ML-hybrid DFT (HSE06) gives Al2AgMgSiAs3S2 (C222) a predicted band gap of 2.07 eV.

ML-r²SCAN and r²SCAN+rVV10 gives InGeS3 (C2/m) an electronic permittivity of 6.99.

ML-hybrid DFT (HSE06) gives GaZn3NaSe5 (P213) a predicted band gap of 2.34 eV.

ML-PBE0 gives MgBa4S5 (I4/m) an electronic permittivity of 4.54.

ML-DFT (r2SCAN) predicts that Cu4In3Ta12Ca4Sr (Fmmm) has a formation energy of -0.02 eV/atom.

ML-DFT (r2SCAN) predicts that a SnMgCa2N(102) slab (P4/mmm) has a surface energy of 0.88 J/m2.

ML-DFT (r2SCAN) gives Pd5MgP (P2/m) a phonon-limited resistivity at 300 K of 10.9 μΩ cm.

ML-r²SCAN with hybrid band edges predicts that Lu0.7Al0.3O0.91P0.39/4H-SiC (remark: a learned potential made the glass; this method failed a lab check) has an electron barrier of 0.17 eV.